Rough figures, taken from calculations and perturbed at random

| Crystal | Case | Functional | Remark | Result |
|---|---|---|---|---|
| polar orthorhombic HfO2 | complex of Al at a Hf site and Ta in place of one Hf atom | approximate HSE06 | the host may rearrange around Al_Hf(+1) | pair binding energy for a Fermi level at the host's own trapped hole's level 0.45 eV |
| 4H-SiC | Cl on C's site next to P on Si's site | approximate HSE06 | Cl_C–P_Si(+4) may not be converged | thermodynamic charge transition level (+4/+3) from the valence band 0.28 eV |